Estimated by a model fitted to DFT

formula & functional & remark & work of separation W_sep [J/m²] \\
\hline
ScAl3 (110) (Pm-3m)/Ta2Se (001) (P4/nmm) interface & ML-predicted r2SCAN+rVV10 & - & 0.94 \\
R-3m PdCoO2(0001) on Pm-3m ThTe(110) & ML-predicted r2SCAN+rVV10 & - & 4.89 \\
Si2N2O (110) (Cmc21)/SrCaSn (100) (Pnma) interface & ML-predicted r2SCAN+rVV10 & - & 2.36 \\
Y2C3 (100) (I-43d)/MoN (10-10) (P63mc) interface & ML-predicted r2SCAN+rVV10 & - & 2.72 \\
Al (111) (Fm-3m)/SrAg5 (11-21) (P6/mmm) interface & ML-predicted r2SCAN+rVV10 & - & 1.83 \\
MgS (100) (Fm-3m)/InVO4 (001) (Cmcm) interface & ML-predicted r2SCAN+rVV10 & - & 0.98 \\
ZnGeAs2 (100) (I-42d)/SrSnO3 (010) (Pnma) interface & ML-predicted r2SCAN+rVV10 & - & 1.4 \\
ZnS (111)A (F-43m)/SnS (100) (Pnma) interface & ML-predicted r2SCAN+rVV10 & - & 0.32 \\
NbIr3 (100) (Pm-3m)/TiB (001) (Pnma) interface & ML-predicted r2SCAN+rVV10 & - & 5.55 \\
Pd (111) (Fm-3m)/Pt2Si (101) (I4/mmm) interface & ML-predicted r2SCAN+rVV10 & - & 3.12 \\
Al(001) on SiO2(101) (α-cristobalite structure) & ML-predicted r2SCAN+rVV10 & this method failed a lab check: a work of adhesion's change between two substrates & 0.2 \\
LaPt2 (100) (Fd-3m)/YbIn (110) (Pm-3m) interface & ML-predicted r2SCAN+rVV10 & - & 2.46 \\
MgTiO3 (0001) covered by La (111) & ML-predicted r2SCAN+rVV10 & this method failed a lab check: a work of adhesion's change between two substrates & 1.38 \\
AuSn (10-11) (P63/mmc)/NbTe4 (100) (P4/mcc) interface & ML-predicted r2SCAN+rVV10 & - & 0.77 \\
P63/mmc MnSb(10-11) on Fm-3m PtSn2(111) & ML-predicted r2SCAN+rVV10 & - & 1.36 \\
HoRh (100) (Pm-3m)/MgGeP2 (110) (I-42d) interface & ML-predicted r2SCAN+rVV10 & this method failed a lab check: work of separation & 3.23 \\
IrGe (011) (Pnma)/SrRuO3 (010) (Pnma) interface & ML-predicted r2SCAN+rVV10 & - & 1.81 \\
KMgF3 (100) (Pm-3m)/SrHCl (001) (P4/nmm) interface & ML-predicted r2SCAN+rVV10 & - & 0.54 \\
Mo3Ga (100) (Pm-3n)/Nb5Si3 (100) (I4/mcm) interface & ML-predicted r2SCAN+rVV10 & - & 4.77 \\
Ti5Si4 (001) (P41212)/VB2 (10-12) (P6/mmm) interface & ML-predicted r2SCAN+rVV10 & - & 4.11 \\
Pm-3m NdZn(100) on R3m InSe(0001) & ML-predicted r2SCAN+rVV10 & this method failed a lab check: work of separation & 1.75 \\
ThIr5 (10-10) (P6/mmm)/MoS2 (0001) (P63/mmc) interface & ML-predicted r2SCAN+rVV10 & this method failed a lab check: work of separation & 1.68 \\
P63/mcm Zr5Ge3(0001) on Fm-3m GeTe(111) & ML-predicted r2SCAN+rVV10 & this method failed a lab check: work of separation & 2.41 \\
W2C (010) (Pbcn)/NiAs (10-10) (P63/mmc) interface & ML-predicted r2SCAN+rVV10 & - & 2.91 \\
Fm-3m Pd(100) on I4/m Ti5Se4(110) & ML-predicted r2SCAN+rVV10 & - & 2.47 \\
RbGeI3 (100) (Pm-3m)/MgAl2O4 (100) (Fd-3m) interface & ML-predicted r2SCAN+rVV10 & - & 0.72 \\
MoSe2 (0001) (P63/mmc)/CrN (100) (Fm-3m) interface & ML-predicted r2SCAN+rVV10 & - & 0.72 \\
K (111) (Im-3m)/Sr (0001) (P63/mmc) interface & ML-predicted r2SCAN+rVV10 & - & 0.43 \\
Ru7B3 (10-10) (P63mc)/CrB (010) (Cmcm) interface & ML-predicted r2SCAN+rVV10 & - & 5.41 \\
Pm-3m Ti3AlC(110) on P63/mmc SrAgP(10-10) & ML-predicted r2SCAN+rVV10 & this method failed a lab check: work of separation & 2.17 \\
LaRh2 (100) (Fd-3m)/Ru5Si3 (010) (Pbam) interface & ML-predicted r2SCAN+rVV10 & - & 3.77 \\
Ni2Si (001) (Pnma)/Hf3Si2 (110) (P4/mbm) interface & ML-predicted r2SCAN+rVV10 & - & 5.17 \\